KLiPbF6 [P312]; ML-r²SCAN shifted to the HSE06 gap; static refractive index n(0): 1.459
InLi$_{2}$GdO$_{4}$ [P$\bar{3}$m1]; ML-r²SCAN shifted to the HSE06 gap; static refractive index n(0): 1.88
Nb$_{2}$Co$_{4}$O$_{9}$ [P$\bar{3}$c1]; ML-r²SCAN+U shifted to the HSE06 gap; static refractive index n(0): 2.21
Si2HAg2BrN2S2 [P21/c]; ML-r²SCAN+rVV10 shifted to the HSE06 gap; static refractive index n(0): 2.16
CaTlHF$_{6}$ [P1]; ML-r²SCAN shifted to the HSE06 gap; static refractive index n(0): 1.537
Mg2TiSe4 [P21]; ML-r²SCAN+rVV10 shifted to the HSE06 gap; static refractive index n(0): 2.62
NaAcC$_{2}$O$_{6}$ [P4/nmm]; ML-r²SCAN shifted to the HSE06 gap; static refractive index n(0): 1.66
AgThCsPo$_{3}$ [P$\bar{1}$]; ML-r²SCAN+rVV10 shifted to the HSE06 gap; static refractive index n(0): 2.88
Sc3AsSe6 [C2/m]; ML-r²SCAN+rVV10 shifted to the HSE06 gap; static refractive index n(0): 3.20
Cd$_{4}$KP$_{3}$O$_{12}$ [Cc]; ML-r²SCAN shifted to the HSE06 gap; static refractive index n(0): 1.71
C8H5BrN2O6 [P-1]; ML-r²SCAN+rVV10 shifted to the HSE06 gap; static refractive index n(0): 1.82
gold(I) chloride (AuCl) [I4$_{1}$/amd]; ML-r²SCAN+rVV10 shifted to the HSE06 gap; static refractive index n(0): 2.34
AgLaSrTeS$_{2}$ [Cmcm]; ML-r²SCAN+rVV10 shifted to the HSE06 gap; static refractive index n(0): 2.48
PbAg$_{2}$F$_{4}$ [P4/mmm]; ML-r²SCAN shifted to the HSE06 gap + spin-orbit coupling; static refractive index n(0): 1.84
Ba4HfCd2SbAs5 [C222]; ML-r²SCAN+rVV10 shifted to the HSE06 gap; static refractive index n(0): 3.20
OsAgZnYSrF$_{12}$ [P312]; ML-r²SCAN shifted to the HSE06 gap; static refractive index n(0): 1.525
PbSn$_{2}$Ca$_{4}$S$_{9}$ [P$\bar{4}$m2]; ML-r²SCAN+rVV10 shifted to the HSE06 gap; static refractive index n(0): 2.45
Ca3SnGe2N6 [I-42d]; ML-r²SCAN shifted to the HSE06 gap; static refractive index n(0): 2.22
RuCaO$_{4}$ [I4$_{1}$/a]; ML-r²SCAN shifted to the HSE06 gap; static refractive index n(0): 2.29
MgGeZrO$_{5}$ [P1]; ML-r²SCAN shifted to the HSE06 gap; static refractive index n(0): 1.86
MgPSe$_{6}$ [Pca2$_{1}$]; ML-r²SCAN+rVV10 shifted to the HSE06 gap; static refractive index n(0): 2.61
Ag$_{11}$Ni$_{3}$Nb$_{3}$TiO$_{18}$ [P$\bar{1}$]; ML-r²SCAN+U shifted to the HSE06 gap; static refractive index n(0): 2.41
CdCa$_{3}$O$_{4}$ [Imm2]; ML-r²SCAN shifted to the HSE06 gap + spin-orbit coupling; static refractive index n(0): 1.83
Mg$_{2}$K$_{2}$P$_{4}$SO$_{16}$ [Cm]; ML-r²SCAN shifted to the HSE06 gap; static refractive index n(0): 1.541